These calculated values have been blurred a little, so none is exact.

We consider Si$_{0.5}$Ge$_{0.5}$ contacted by amorphous Ti$_{0.50}$(Si,Ge)0.50 (wide sample 6) with the Si atom at site 3 of plane 4 (first neighbours: 2 Ge, 2 Si) replaced by S, for which the approximate HSE06 + spin-orbit coupling change in electron Schottky barrier height is about -0.50 eV.
Estimated change in electron Schottky barrier height for C at film void site 3 (neighbors Ti ×1, Si ×3) in a-Ti$_{0.50}$Si$_{0.50}$/Si contact stack sample #1 (approximate r2SCAN (Ansatz, unrelaxed, k points: 2)): about 0.08 eV.
Approximate HSE06 + spin-orbit coupling puts the change in electron Schottky barrier height for the As-doped a-Ti$_{0.50}$Si$_{0.50}$/Si contact (wide-cell sample 5, dopant on Si site 1 in plane 4, with 4 Si neighbors) at -0.49 eV.
The short answer is that the approximate HSE06 + spin-orbit coupling change in electron Schottky barrier height for Sb substituting for Si in atomic layer 1 of the interface between amorphous Co$_{0.50}$Si$_{0.50}$ and Si (site 2, coordinated by 3 Co and 4 Si, sample 1) is about -0.1 eV.
